Machine-learned estimates follow: all values approximate what the named method would give, and none is a calculation or measurement. Some random noise has been added.

When an overlayer of W(110) on C-ended W2C(110) (ζ-Fe2N structure) with S at an areal density of 5.6 nm^-2 at the buried interface (remark: not checked against measurements) is treated with ML-predicted r2SCAN, the relaxed work of adhesion is 0.7 J/m2.
For an overlayer of Ag(111) on TaN(10-11) (ε-TaN structure) with 6.0 H atoms per square nanometre at the buried interface (remark: not checked against measurements), the ML-predicted r2SCAN relaxed adhesion energy (work per area to split the interface, minimized over which surface keeps the impurity) is about 0.8 J/m2.
According to ML-predicted r2SCAN+rVV10, the relaxed work of adhesion for a layer of Ru(0001) on a substrate of HfO2(111) (baddeleyite structure) with S at 3.1 atoms per nm² sandwiched between them (remark: this method failed a lab check: a work of adhesion's change between two substrates) equals 0.6 J/m².
ML-predicted r2SCAN+rVV10 predicts the relaxed work of separation (cost per unit area of detaching the film, with the impurity on the more favourable face) for the Pd(111)/HfO2(210) (polar orthorhombic hafnia structure) boundary decorated with 2.6e14 atoms/cm² of S (remark: this method failed a lab check: a work of adhesion's change between two substrates) to be 0.87 J/m².
Modelling NiAl(110) on FeB-type TiB(101) with 10.1 atoms/nm² of H trapped beneath the film (remark: not checked against measurements) with ML-predicted r2SCAN, one finds that the relaxed work of separation (impurity left on the energetically preferred surface) is about 1.02 J/m2.
Based on ML-predicted r2SCAN+rVV10, the relaxed separation work for rock salt-type TiC(110) covered first with 1.2e15 S atoms per square centimetre and then with Co(0001) (remark: this method has passed no lab check, and failed one on pairs that react) is estimated at 1.8 J/m2.
